Surrogate-model predictions

Pnma Pt3Ge2(001) on I4/mmm Ba2PbO4(112) by ML-estimated r2SCAN+rVV10 (remark: this method failed a lab check: work of separation) -> interfacial work of separation 1.29 J/m²
CuAu(101) bonded to Pt-terminated PtCoO₂(0001) by ML-estimated r2SCAN+rVV10 (remark: this method has passed no lab check, and failed one on pairs that react) -> interfacial work of separation 4.22 J/m²
P6/mmm ThNi2(10-11) on Pm-3m Mg3NF3(100) by ML-estimated r2SCAN+rVV10 (remark: this method failed a lab check: work of separation) -> interfacial work of separation 1.2 J/m²
Pm-3m ZrRu(100) on P63/mmc Sm(0001) by ML-estimated r2SCAN+rVV10 -> interfacial work of separation 4.12 J/m²